{"formula": "HgSbSe2", "sg": "P42/ncm", "case": "(103)-oriented surface", "xc": "ML-r2SCAN+rVV10", "workfunction [eV]": 4.55}
{"formula": "Pnma PtGe(001) on Im-3 CoSb3(110)", "xc": "ML-r2SCAN+rVV10 with HSE06 band edges", "remark": "this method failed a lab check", "n-SBH [eV]": 0.64}
{"formula": "β-Al1.25Ga0.75O3/β-Ga2O3 on β-Al0.25In0.25Ga1.5O3(001)", "xc": "an ML model of a dielectric-dependent hybrid + spin-orbit coupling", "remark": "this method failed a lab check", "valence band discontinuity ΔEv (positive if higher in β-Al1.25Ga0.75O3) [eV]": -0.18}
{"formula": "In0.4375Al0.5625As/Hg0.25Mg0.75S heterojunction (substrate: GaAs(110))", "xc": "ML-HSE06 + spin-orbit coupling", "remark": "this method failed a lab check", "valence band discontinuity ΔEv (positive if higher in In0.4375Al0.5625As) [eV]": 1.71}
{"formula": "TlRhF6", "sg": "P-1", "case": "(001) surface, from the bulk band edges", "xc": "ML-hybrid DFT (HSE06)", "ionization potential [eV]": 9.28}
{"formula": "a-Hf0.61Al0.32Si0.07O1.84", "xc": "ML-DFT (r2SCAN)", "remark": "a learned potential made the glass", "static dielectric constant ε0": 14.6}
{"formula": "Fd-3m LiZn(100) contact to Fm-3m SrO(100)", "xc": "ML-r2SCAN+rVV10 with HSE06 band edges", "remark": "this method failed a lab check", "n-SBH [eV]": 1.24}
{"formula": "GaAs0.5625P0.4375/AlAs0.5P0.5 on GaAs(001)", "xc": "ML-HSE06 + spin-orbit coupling", "remark": "this method failed a lab check", "valence band discontinuity ΔEv (positive if higher in GaAs0.5625P0.4375) [eV]": 0.62}
{"formula": "Sr3IrO6", "sg": "C2/m", "case": "neutral Ir vacancy, Ir-rich", "xc": "ML-DFT (r2SCAN)", "ΔEf [eV]": 8.97}
{"formula": "amorphous Zr0.9Mg0.1O1.9 on GaN", "xc": "ML-r2SCAN with hybrid band edges", "remark": "a learned potential made the glass; this method failed a lab check", "conduction band discontinuity (barrier for electrons) [eV]": 1.38}
{"formula": "AgNiTh", "sg": "P-62m", "xc": "ML-PBEsol + spin-orbit coupling", "ρ(300 K) [μΩ·cm]": 42.0}
{"formula": "Ge(110) covered by Lu5Si3", "xc": "ML-r2SCAN with HSE06 band edges", "remark": "this method failed a lab check", "n-SBH [eV]": 0.47}
{"formula": "As7BiHf8Nb7P", "sg": "P-4m2", "xc": "ML-DFT (r2SCAN)", "remark": "without LO-TO splitting", "highest phonon wavenumber at q = 0 (without LO–TO splitting) [cm-1]": 307}
{"formula": "Ta6Nb3Re3Os3W", "sg": "Pnma", "xc": "ML-DFT (r2SCAN)", "estimated band gap [eV]": 0.00}
{"formula": "amorphous Zr81La19 oxide", "xc": "ML-r2SCAN+rVV10", "remark": "a learned potential made the glass", "energy of formation [eV atom⁻¹]": -3.71}
{"formula": "BaZn3O4", "sg": "I4/mcm", "case": "(110) surface", "xc": "ML-DFT (r2SCAN)", "surface energy σ [J/m²]": 0.88}
{"formula": "phosphorene monolayer/Tl(10-10) interface", "xc": "ML-r2SCAN+rVV10 with HSE06 band edges", "remark": "this method failed a lab check", "n-SBH [eV]": 0.31}
{"formula": "Mo12Ni64Zr24 metallic glass", "xc": "ML-DFT (r2SCAN)", "remark": "a learned potential made the glass; the modulus is about 15% above a fully relaxed glass's", "E-modulus [GPa]": 118}
{"formula": "CoS6V3", "sg": "P6322", "xc": "ML-hybrid DFT (HSE06)", "estimated band gap [eV]": 0.29}
{"formula": "Sc6Ge2BiSe3", "sg": "C2/m", "xc": "ML-DFT (r2SCAN)", "estimated band gap [eV]": 0.00}
{"formula": "Ga4O8Ti", "sg": "C2/m", "case": "Cl_O defect", "xc": "ML-r2SCAN with HSE06 band edges", "remark": "further charges may be stable", "charge-state transition level (0/-) referenced to the VBM [eV]": 4.14}
{"formula": "BaO9P2V2", "sg": "Pnma", "xc": "ML-r2SCAN+U", "remark": "without LO-TO splitting", "highest phonon wavenumber at q = 0 (without LO–TO splitting) [cm-1]": 1187}
{"formula": "MoSi2N4 monolayer/Ni(111) interface", "xc": "ML-r2SCAN+rVV10", "unrelaxed separation energy per unit area [J/m²]": 0.52}
{"formula": "In2SnS4", "sg": "Pnma", "case": "(100) surface, from the bulk band edges", "xc": "ML-DFT (r2SCAN)", "ionization potential [eV]": 5.57}
{"formula": "a-Si0.89Ti0.11OxNy (N/(N+O) = 0.32)", "xc": "ML-DFT (r2SCAN)", "remark": "a learned potential made the glass", "estimated band gap including tail states [eV]": 2.03}
{"formula": "Ga4Sb3As", "sg": "I-42m", "case": "As vacancy", "xc": "ML-hybrid DFT (HSE06)", "remark": "further charges may be stable", "charge-state transition level (+/0) referenced to the VBM [eV]": 0.42}
{"formula": "MoSi2N4 monolayer/Pt3Sn(111) interface", "xc": "ML-r2SCAN+rVV10 with HSE06 band edges", "remark": "this method failed a lab check", "n-SBH [eV]": 0.95}
{"formula": "ScBi3V4O16", "sg": "C2", "xc": "ML-hybrid DFT (HSE06)", "optical permittivity ε_opt": 4.85}
{"formula": "BaSrAl2O5", "sg": "P4/mmm", "case": "at 300 K", "xc": "ML-r2SCAN+U", "κL (isotopically pure) [W/mK]": 7.1}
{"formula": "TeZn", "sg": "P6422", "case": "Cl_i defect", "xc": "an ML model of the study of a defect (r2SCAN+rVV10, against HSE06's band edges)", "remark": "further charges may be stable", "defect formation energy (DFE) with EF at the center of the band gap, under defect-favoring growth conditions [eV]": 1.81}
{"formula": "In0.625Al0.375Sb/In0.125Ga0.875Sb heterojunction (substrate: In0.4375Al0.5625As(001))", "xc": "ML-HSE06 + spin-orbit coupling", "remark": "this method failed a lab check", "valence band discontinuity ΔEv (positive if higher in In0.625Al0.375Sb) [eV]": -0.01}
{"formula": "Mg3VO4", "sg": "Cmmm", "case": "Mg and V on each other's sites, charge: 0", "xc": "ML-r2SCAN+U", "formation energy of a close antisite pair [eV]": -0.01}